{"compound": "Y4Se3", "space_group": "Cmmm", "method": "ML-DFT-r2SCAN", "electron-phonon resistivity at 300 K [μΩ-cm]": 68}
{"compound": "Ta2MoN5", "space_group": "Immm, #71", "method": "ML-DFT-r2SCAN", "electron-phonon resistivity at 300 K [μΩ-cm]": 82}
{"compound": "Rh2GaP", "space_group": "P21/c", "method": "ML-DFT-r2SCAN", "electron-phonon resistivity at 300 K [μΩ-cm]": 45.2}
{"compound": "YCu4Al8", "space_group": "I4/mmm", "method": "ML-DFT-PBEsol", "electron-phonon resistivity at 300 K [μΩ-cm]": 12.6}
{"compound": "FeCo13Ge6B4", "space_group": "Imm2, #44", "method": "ML-DFT-r2SCAN", "electron-phonon resistivity at 300 K [μΩ-cm]": 54}
{"compound": "Ba2Mg4AgIn3", "space_group": "P-4m2", "method": "ML-DFT-PBEsol", "electron-phonon resistivity at 300 K [μΩ-cm]": 38.7}
{"compound": "Tl2Zn15Sb3S14", "space_group": "Immm, #71", "method": "ML-DFT-PBEsol", "electron-phonon resistivity at 300 K [μΩ-cm]": 85}
{"compound": "LiV6Sn6", "space_group": "P6/mmm, #191", "method": "ML-DFT-r2SCAN", "electron-phonon resistivity at 300 K [μΩ-cm]": 70}
{"compound": "NiFe3", "space_group": "I4/mmm, #139", "method": "ML-DFT-PBEsol", "electron-phonon resistivity at 300 K [μΩ-cm]": 4.63}
{"compound": "Y2Ru2Zn2C", "space_group": "C2/m, #12", "method": "ML-DFT-PBEsol", "electron-phonon resistivity at 300 K [μΩ-cm]": 41.6}
{"compound": "Pb4Sb3", "space_group": "R-3m, #166", "method": "ML-DFT-PBEsol", "electron-phonon resistivity at 300 K [μΩ-cm]": 36.7}
{"compound": "Zr3Se2", "space_group": "I4/mmm, #139", "method": "ML-DFT-r2SCAN", "electron-phonon resistivity at 300 K [μΩ-cm]": 32.3}